Machine-learning estimates, not calculations

monoclinic InGaZnO4 (space group P2/m), (Ag(Zn) + Sn(In)) complex, ordered alloy
functional: ML-estimated HSE06 hybrid DFT
binding energy ((Ag(Zn)–Sn(In))^× formed from Ag(Zn)′ + Sn(In)^•, energy cost of separating the pair): 0.36 eV

AlN, (Sc(Al) + Ni(i)) complex
functional: surrogate HSE06 hybrid DFT
binding energy ((Sc(Al)–Ni(i))^• formed from Sc(Al)^× + Ni(i)^•, energy cost of separating the pair): 0.24 eV

θ-Al2O3 (space group C2/m), Mg on Al's site next to Mg on Al's site
functional: ML-predicted HSE06 hybrid DFT
binding energy ((Mg(Al)–Mg(Al))′ formed from Mg(Al)′ + Mg(Al)^×, energy cost of separating the pair): 0.25 eV

monoclinic ZrO2, (Fe(Zr) + Sr(Zr)) complex
functional: surrogate HSE06 hybrid DFT
binding energy ((Fe(Zr)–Sr(Zr))′′′′ formed from Fe(Zr)′′ + Sr(Zr)′′, energy cost of separating the pair): -0.55 eV

monoclinic HfO2, (F(O) + K(i)) complex
functional: ML-predicted HSE06 hybrid DFT
binding energy ((F(O)–K(i))′′ formed from F(O)′ + K(i)′, energy cost of separating the pair): 0.69 eV

zincblende SiC, (S(C) + S(C)) complex
functional: ML-predicted HSE06 hybrid DFT
binding energy (neutral defects, energy cost of separating the pair): -0.88 eV

rhombohedral perovskite LaAlO3, (Ti(Al) + Y(Al)) complex
functional: ML-HSE06 hybrid DFT
binding energy (Fermi level at the conduction band minimum, energy cost of separating the pair): 0.06 eV

β-Si3N4, (In(Si) + H(i)) complex
functional: surrogate HSE06 hybrid DFT
binding energy (neutral defects, energy cost of separating the pair): 4.52 eV

alpha-quartz SiO2, (P(Si) + Cu(i)) complex
functional: estimated HSE06 hybrid DFT
binding energy ((P(Si)–Cu(i))^••• formed from P(Si)^• + Cu(i)^••, energy cost of separating the pair): -2.03 eV

CuAu-type InGaAs2, (S(As) + Cu(i)) complex, ordered alloy
functional: surrogate HSE06 hybrid DFT
binding energy ((S(As)–Cu(i))^•• formed from S(As)^• + Cu(i)^•, energy cost of separating the pair): -0.34 eV

zinc-blende ZnS (space group F-43m), Mo on Zn's site next to a vacancy of S
functional: ML-predicted HSE06 hybrid DFT
binding energy (Fermi level in the middle of the gap, energy cost of separating the pair): 0.91 eV

wurtzite GaN (space group P63mc), Mg on Ga's site next to Y on Ga's site
functional: surrogate HSE06 hybrid DFT
binding energy (Fermi level at the conduction band minimum, energy cost of separating the pair): 0.01 eV

rutile GeO2, (Sb(Ge) + Ni(i)) complex
functional: surrogate HSE06 hybrid DFT
binding energy ((Sb(Ge)–Ni(i))^•• formed from Sb(Ge)^• + Ni(i)^•, energy cost of separating the pair): -0.48 eV

Si, (K(i) + Mn(i)) complex
functional: ML-HSE06 hybrid DFT
binding energy (neutral defects, energy cost of separating the pair): 0.39 eV

ZnO, (In(Zn) + Zn(i)) complex
functional: estimated HSE06 hybrid DFT
binding energy (neutral defects, energy cost of separating the pair): -0.5 eV

HfSiO4 (space group I41/amd), Fe on Si's site next to Ge on Hf's site
functional: ML-estimated HSE06 hybrid DFT
binding energy (neutral defects, energy cost of separating the pair): 0.51 eV

2H-WSe2 (space group P63/mmc), Ca on W's site next to interstitial Be
functional: surrogate HSE06 hybrid DFT
binding energy (neutral defects, energy cost of separating the pair): 3.32 eV

HfZrO4 (space group Pc), Ge on Hf's site next to interstitial F, an ordered alloy
functional: ML-predicted HSE06 hybrid DFT
binding energy (neutral defects, energy cost of separating the pair): 0.44 eV

Ge, (Cr(i) + O(i)) complex
functional: ML-HSE06 hybrid DFT
binding energy (neutral defects, energy cost of separating the pair): 0.57 eV

zinc-blende BN, oxygen at the nitrogen position paired with zinc at the boron position
functional: ML-predicted HSE06 hybrid DFT
binding energy (Fermi level at the valence band maximum, energy cost of separating the pair): 1 eV

beta-Ga2O3, (V(Ga) + F(i)) complex
functional: ML-predicted HSE06 hybrid DFT
binding energy (Fermi level in the middle of the gap, energy cost of separating the pair): 0.94 eV